Machine-learning estimates for materials that may not exist (not calculations):

SnGeTiO6 (P4_2nm) by ML-r²SCAN and HSE06 → εs 22.8
Li6AlGa2B3S12 (Cc) by ML-r²SCAN → εs 7.4